Rough figures, taken from calculations and perturbed at random

[approximate r2SCAN] TiC (Fm-3m), Cu migration by the vacancy mechanism, rock-salt, on Ti's site, paired with a vacancy of Ti (remark: The search reached its limit of time before it had tried every likely hop, so a lower path is likelier than usual; The C atoms round a vacancy of Ti can bond to each other in many ways, of which a search meets only some): migration energy (in all three dimensions) = 4.49 eV
[approximate r2SCAN] monoclinic HfO2, +3 state of interstitially diffusing Mn, unpaired electrons: 4: diffusion barrier (within the (1 0 0) plane) = 3.04 eV
[approximate r2SCAN] zinc-blende CdTe, Ti atom at an interstitial site in the +2 charge state, unpaired electrons: 2: migration energy (in all three dimensions) = 0.85 eV
[approximate HSE06] SiC, diffusing Co interstitials carrying total charge +1, 3C, unpaired electrons: 2: migration energy (in all three dimensions) = 2.35 eV